At the ML-r2SCAN meta-GGA level, Sc4MgC2Se in P-6m2 shows a magnetization M of 0.002 Bohr magnetons per atom.